## SrCaPbMoO6 (Pc)
ML-DFT (r2SCAN) results
largest shear thickness coupling k2: 3.7 %

## Li4Np2Sn3Te3S6 (Cm)
ML-r²SCAN+rVV10 and r²SCAN results
largest shear thickness coupling k2: 3.1 %

## CsCdCl3 (R3m)
ML-r²SCAN+rVV10 and r²SCAN results
largest shear thickness coupling k2: 2.5 %

## Ga2TeS2 (I41md)
ML-r²SCAN+rVV10 and r²SCAN results
largest shear thickness coupling k2: 0.5 %

## Y3CuGeS7 (P6_3)
ML-r²SCAN and HSE06 results
largest shear thickness coupling k2: 28.0 %

## SrHfSnS5 (P212121)
ML-DFT (r2SCAN) results
largest shear thickness coupling k2: 0.8 %

## Ba2Ca2Zr2Nb2O11 (Pm)
ML-DFT (r2SCAN) results
largest shear thickness coupling k2: 1.0 %

## BeCrSF5 (P2_1)
ML-r²SCAN+U and HSE06 results
largest shear thickness coupling k2: 1.7 %

## Sr2Si3O8 (P3221)
ML-DFT (r2SCAN) results
largest shear thickness coupling k2: 0.3 %

## TiNb(PO4)3 (R3c)
ML-DFT (r2SCAN) results
largest shear thickness coupling k2: 0.1 %

## Sc4SCl6 (P6_3mc)
ML-DFT (r2SCAN) results
largest shear thickness coupling k2: 0.4 %

## BeGaSiP3 (C222)
ML-DFT (r2SCAN) results
largest shear thickness coupling k2: 0.2 %

## LiMgBeAsP2 (P1)
ML-r²SCAN+rVV10 and r²SCAN results
largest shear thickness coupling k2: 1.1 %

## Mg2Sn2AsSb3 (C2)
ML-r²SCAN+rVV10 and r²SCAN results
largest shear thickness coupling k2: 0.1 %

## Ca2Mg2GeTe5 (P1)
ML-r²SCAN+rVV10 and r²SCAN results
largest shear thickness coupling k2: 11.5 %

## Ba2OTe (Pmn2_1)
ML-r²SCAN+rVV10 and r²SCAN results
largest shear thickness coupling k2: 8.8 %